ML estimates for real and hypothetical materials (not calculations)

crystal; symmetry; method; elastic constant (C33) [GPa]
rhombohedral ScRh4Cu3; R-3m; ML-r2SCAN; 306